Machine-learning estimates, not calculations

Formula & Symmetry & Case & Method & Remark & Result \\
\hline
4H-SiC & - & Fe interstitial in the +3 charge state & estimated HSE06 & - & activation energy for migration 2.67 eV \\
bulk hexagonal BN & - & N occupying one B site and a single Cu interstitial on neighbouring sites & ML-estimated HSE06 & shallow levels aren't counted & transition level above valence band (0/-1) 4.35 eV \\
Sc2O3 & - & S interstitial carrying total charge +2, bixbyite & ML-estimated r2SCAN & - & activation energy for migration 1.59 eV \\
bixbyite In2O3 & - & one C atom in place of a host O atom directly beside the N interstitial & estimated HSE06 & - & binding energy at E_F = mid-gap 2.01 eV \\
Si-I & - & nearest-neighbor pair of a Co atom at an interstitial site and substitutional Ag on the Si sublattice & ML-estimated HSE06 & - & energy gain upon Ag_Si(-1) + Co_i(0) → Ag_Si–Co_i(-1) 1.39 eV \\
wurtzite ZnO & - & N at a site normally held by O in the first coordination shell of La on the Zn sublattice & ML-estimated HSE06 & - & association energy for La_Zn(+1) + N_O(+3) → La_Zn–N_O(+4) -1.16 eV \\
hexagonal La2O3 & - & nearest-neighbour pair of a single Li interstitial and the Ge-on-La substitution & estimated HSE06 & - & stabilization energy of the pair in Ge_La(+1) + Li_i(+1) → Ge_La–Li_i(+2) 0.42 eV \\
zinc-blende InP & F-43m & Si on In's site next to W on In's site & surrogate HSE06 & - & binding energy of the +4 complex -0.83 eV \\
CdTe & F-43m & Br hopping via vacancies, zinc-blende, on Te's site, paired with a vacancy of Te, charge -1 & estimated r2SCAN & - & migration barrier 1.78 eV \\
rutile SnO2 & - & Zn-on-Sn substitution next to the C_O substitutional defect & ML-estimated HSE06 & - & binding energy (positive if they attract) (C_O(+2) + Zn_Sn(-2) → C_O–Zn_Sn(0)) 2.81 eV \\
litharge-type SnO & - & complex of C occupying one O site and substitutional C on the O site at nearest-neighbour separation & ML-HSE06 & - & binding energy for C_O(0) + C_O(0) + h⁺ → C_O–C_O(+1) 1.84 eV \\
corundum (Al2O3) & - & Be-on-Al substitution adjacent to S substituting for O & estimated HSE06 & - & defect-pair binding energy for Be_Al(-1) + S_O(+2) → Be_Al–S_O(+1) 2.14 eV \\
C & Fd-3m & N on C's site next to O on C's site & ML-HSE06 & - & binding energy (attraction positive) for N_C(+1) + O_C(0) → N_C–O_C(+1) 2.51 eV \\
α-quartz SiO2 & - & arsenic on the silicon site paired with yttrium in place of one silicon atom & surrogate HSE06 & shallow levels aren't counted & +2/+1 level relative to the VBM 0.18 eV \\
beta-Ga2O3 & C2/m & F on O's site next to interstitial Li & ML-estimated HSE06 & - & neutral complex dissociation energy -0.39 eV \\
diamond-cubic Ge & Fd-3m & F_i defect and the Sr_Ge substitutional defect on neighbouring sites & ML-predicted HSE06 & - & binding energy of the complex formed via Sr_Ge(0) + F_i(-1) → Sr_Ge–F_i(-1) 1.17 eV \\
AlN & - & Ni_i in charge state +1, wurtzite & ML-estimated HSE06 & - & energy barrier for diffusion (excluding formation) 1.03 eV \\
Hf0.5Zr0.5O2 in hafnia's polar orthorhombic form, with Hf and Zr in alternate (001) planes & - & W on the Hf sublattice immediately neighbouring the Al_Hf substitutional defect & ML-estimated HSE06 & shallow levels aren't counted & location of ε(+3/+2) above the valence band edge 0.27 eV \\
cubic CaF2 & - & In_Ca-Co_i complex & ML-estimated HSE06 & shallow levels aren't counted & -1/-2 level, VBM-referenced 8.83 eV \\
rutile TiO2 & - & boron replacing a titanium atom next to a missing oxygen atom & ML-HSE06 & - & charge-conserving binding energy for B_Ti(-1) + v_O(+2) → B_Ti–v_O(+1) 0.65 eV \\
HfSiO4 & - & S_O bound to a nearest-neighbour O vacancy with charge +1, zircon-type & ML-predicted r2SCAN & - & hopping barrier for long-range diffusion 3.37 eV \\
2H-MoS2 & P63/mmc & 1NN complex of the Mg-on-Mo substitution with H at an interstitial site & surrogate HSE06 & - & binding energy of the 0 complex 1.08 eV \\
monoclinic HfO2 & P21/c & nearest-neighbour pair of interstitial Co and the O monovacancy & ML-predicted HSE06 & shallow levels aren't counted & +4/+3 level, VBM-referenced 2 eV \\
cuprite Cu2O & - & F substituting for O next to a Cl_i interstitial & surrogate HSE06 & shallow levels aren't counted & charge transition level (0/-1) below the conduction band minimum 0.4 eV \\